# Properties predicted by machine learning for real and hypothetical materials

- monoclinic Cs$_{12}$Pa$_3$V$_5$O$_{29}$ (space group P2$_1$), (1 0 $\bar{1}$) surface plane: ML-r2SCAN surface energy γ 0.35 J/m²
- trigonal Ba$_3$Sc$_2$UO$_9$ (space group P$\bar{3}$m1): ML-r2SCANh optical dielectric constant 4.21
- cubic MgBe$_2$S$_4$ (space group Fd$\bar{3}$m): ML-r2SCAN+rVV10 (remark: without LO-TO splitting) top zone-centre optical mode 561 cm⁻¹
- orthorhombic SrFeHf2N4 (space group Cmcm, orthorhombic): ML-r2SCAN, from the Fermi surface average plasma frequency ω$_p$ 1.76 eV
- amorphous Zr-Ca-B-O (cation ratio Zr:Ca:B = 37:32:31): ML-r2SCAN (remark: a learned potential made the glass) low-frequency dielectric constant 13.8
- GaSiSe$_2$ (101) [I$\bar{4}$2d] covered by cubic CoSi (111): ML-r2SCAN+rVV10 with HSE06 band edges (remark: this method failed a lab check) n-SBH 1.11 eV
- Rb2BaPbSb2 (space group Pmc21): ML-r2SCAN+rVV10 formation energy per atom -0.73 eV per atom
- BaCa3Zn2 (space group P-3): ML-r2SCAN formation energy per atom -0.12 eV per atom
- monoclinic LiRuO$_4$ (space group P2$_1$/c): ML-r2SCAN (remark: without LO-TO splitting) top zone-centre optical mode 919 cm⁻¹
- Na2LiB5P2O14 (space group P21/m): ML-r2SCAN hole effective mass 11.9 m_e
- interface of Al$_{0.375}$Ga$_{0.625}$As$_{0.5625}$Sb$_{0.4375}$ with In$_{0.6875}$Ga$_{0.3125}$As$_{0.6875}$P$_{0.3125}$, (001) orientation, at the in-plane lattice constant of InP: ML-HSE06 + SOC (remark: this method failed a lab check) band offset VBM(Al$_{0.375}$Ga$_{0.625}$As$_{0.5625}$Sb$_{0.4375}$) − VBM(In$_{0.6875}$Ga$_{0.3125}$As$_{0.6875}$P$_{0.3125}$) 0.29 eV
- crystalline WC gate electrode on HfSiO$_4$, with 4.5 O/nm² at the interface: ML-r2SCAN (remark: a learned potential made the glass) W$_{sep}$ (unrelaxed) 1.86 J/m²
- cubic Nb$_4$Pt$_4$In$_3$Ga (space group P$\bar{4}$3m), Sn substitutional on In (Sn$_{In}$): ML-r2SCAN with HSE06 band edges (remark: further charges may be stable) charge-state transition level (+1/0) referenced to the VBM 0.96 eV
- orthorhombic YFe$_5$Co$_9$Si$_3$ (space group Cmmm): ML-r2SCAN predicted electronic band gap 0.00 eV
- orthorhombic hafnium germanate (space group Pca2$_1$): ML-r2SCAN+D4 static dielectric constant 17.7
- monoclinic scandium chromate (space group P2$_1$/c), (1 1 1) surface plane: ML-r2SCAN+U+rVV10 ionization energy 8.16 eV